Surrogate-model predictions

Q: What does ML-estimated r2SCAN give for Re on Al moving with a neighbouring V_Al carrying total charge -2 in Al2O3 (corundum)?
A: The rate-limiting migration barrier is 2.91 eV.

Task: estimate the surrogate HSE06 result for the nearest-neighbour configuration of the Te vacancy and a vacancy on the Te sublattice in zinc-blende ZnTe.
Answer: binding energy evaluated at the valence band's top -1.1 eV

Q: What does ML-predicted r2SCAN give for Nb migration by the interstitial mechanism in GaN (P63mc) (wurtzite, charge 0)?
A: The diffusion barrier is 1.42 eV.

Task: estimate the estimated DFT-HSE06 result for Al on Si's site next to interstitial vanadium (V, which isn't a vacancy) in diamond cubic Si (Fd-3m).
Answer: E_bind (positive if bound) for neutral pair from neutral constituents 1.69 eV

Q: What does ML-predicted HSE06 give for a Cu atom at an interstitial site beside a Se atom occupying an O site in β-Ga2O3 (remark: shallow levels aren't counted)?
A: The E(+6/+4) − E_VBM is 0.26 eV.

Q: What does ML-HSE06 give for the Cl interstitial with an extra Fe atom between lattice sites as its nearest neighbour in zinc-blende ZnSe (remark: shallow levels aren't counted)?
A: The +2/+1 ionization level above the VBM is 0.01 eV.

Q: What does estimated HSE06 give for N on F's site next to interstitial N in cubic CaF2 (remark: shallow levels aren't counted)?
A: The transition level above valence band (+4/+3) is 0.94 eV.

Task: estimate the surrogate HSE06 result for the Mg_Ga-Cl_i pair in 3C-GaP (remark: shallow levels aren't counted).
Answer: -1/-2 level relative to the VBM 1.55 eV

Task: estimate the estimated HSE06 result for the C_La-Si_La complex in hexagonal La2O3.
Answer: binding energy (positive if they attract) (between neutral defects) 2.46 eV

Task: estimate the ML-estimated HSE06 result for a single Li interstitial with one P atom in place of a host W atom as its nearest neighbour in 2H-WSe2.
Answer: stabilization energy of the pair in P_W(-1) + Li_i(+1) → P_W–Li_i(0) 0.64 eV

Task: estimate the ML-HSE06 result for Sn substituting for Ge beside Be in place of one Ge atom in α-quartz GeO2 (remark: shallow levels aren't counted).
Answer: 0/-1 ionization level above the VBM 2.53 eV

Q: What does estimated HSE06 give for one Ba atom in place of a host Zr atom next to Mg on the Zr sublattice in monoclinic ZrO2 (P21/c)?
A: The binding energy with the Fermi level at mid-gap is -0.26 eV.

Q: What does ML-HSE06 give for mobile interstitial Cr in the 0 charge state in SiGe (ordered zinc-blende)?
A: The hopping barrier for long-range diffusion is 1.07 eV.

Q: What does ML-HSE06 give for the Ti_In-H_i pair in zinc-blende InP (F-43m)?
A: The binding energy (positive if they attract) (Fermi level at the valence band's top) is -0.16 eV.

Q: What does estimated HSE06 give for the first-neighbour pair formed by the Fe-on-Hf substitution and Y occupying one Zr site in Hf0.5Zr0.5O2 in hafnia's polar orthorhombic form, with Hf and Zr in alternate (001) planes?
A: The binding energy for all-neutral constituents is 0.57 eV.

Q: What does estimated r2SCAN give for migration of interstitial Nb in Ge (Fd-3m) (diamond-cubic, charge 0)?
A: The migration enthalpy is 1.55 eV.

Task: estimate the ML-HSE06 result for a nearest-neighbor pair of Ge replacing a Si atom and Bi substituting for Si in 4H-SiC.
Answer: binding energy for E_F pinned at the valence band's top -0.06 eV

Q: What does surrogate HSE06 give for substitutional beryllium on the aluminum sublattice next to molybdenum on the aluminum site in zinc-blende AlAs?
A: The pair binding energy at total charge -1 is 0.12 eV.

Task: estimate the estimated HSE06 result for a single Ti atom replacing Sc immediately neighbouring an extra Co atom between lattice sites in cubic Sc2O3.
Answer: binding energy of the pair in charge state -1 0.56 eV

Q: What does ML-estimated HSE06 give for the nearest-neighbour pair of C occupying one Si site and Li at an interstitial site in β-Si3N4 (remark: shallow levels aren't counted)?
A: The transition level above valence band (-1/-3) is 4.8 eV.

Q: What does ML-predicted HSE06 give for Na at a Zn site next to P at an O site in wurtzite ZnO?
A: The energy gain upon Na_Zn(-1) + P_O(+1) → Na_Zn–P_O(0) is 0.7 eV.

Q: What does ML-HSE06 give for lithium on the hafnium site next to tin at a hafnium site in monoclinic HfO2 (P21/c) (remark: shallow levels aren't counted)?
A: The transition level above valence band (-1/-3) is 1.8 eV.

Task: estimate the surrogate HSE06 result for the 1NN complex of a single Nb atom replacing Sr with the C-on-O substitution in tetragonal SrTiO3 (I4/mcm).
Answer: energy released by the reaction C_O(-2) + Nb_Sr(+1) → C_O–Nb_Sr(-1) 0.69 eV

Task: estimate the ML-predicted HSE06 result for a complex of an extra Na atom between lattice sites and a single Si atom replacing B at nearest-neighbour separation in h-BN (P63/mmc).
Answer: binding energy, neutral complex from neutral partners 3.01 eV